- film of crystalline InTaC2 on a-HfO2: ML-DFT-r2SCAN (remark: a learned potential made the glass) unrelaxed work of separation 1.36 J/m²